Estimates, from a fitted model

For each compound: ML-estimated atomic volume [Å³]; ML-estimated highest phonon frequency [cm⁻¹]
TmCdSn2Pd6Pt4: 16.5, 240
Ag2Pt4O2N2H2S: 13.2, 1500
P4/nmm KGeSb: 32, 220
Rb8IrC3O12: 18.4, 1400
MnGeF6: 13.2, 650
CuH5P5IN2Br: 17.3, 2300
MnNiBi: 18.8, 220
Ho2SnTe4: 32, 150
Na2MoSe4: 27, 340
H9MnC3SClO: 11.1, 2900
P-1 Na6Rb5GdO8: 18.6, 490
MgCu2WSe2O12: 13.1, 1000
Sr3Ni(OH)6Br2: 13.3, 2900
Fd-3m Ni1.8Mg0.2SnO4: 10.8, 720
Ca2BeTi2O7: 11.0, 900
Na2Ga2Si3H4O12: 11.5, 2100
NaAg3Te2: 25, 170
Tl2SF4: 19.6, 630
Ru2N3H7C6O6: 11.8, 3300
KAg3S2: 22, 250
Ga2SnTeS6: 25, 400
K2CoH4S2O10: 11.7, 2500
LiB4.95In0.05H2O9: 9.0, 2500
Na2PtS2: 20, 330